Compound; Symmetry; Method; Interband ε2 (3 eV)
Sr₄MnCu₆Au; P4/mnc; ML-r²SCAN; 7.25